Approximate values from a learned model (not calculations).

MgCo2P2 (I4/mmm), (001) surface
functional: ML-r2SCAN
work function φ: 3.14 eV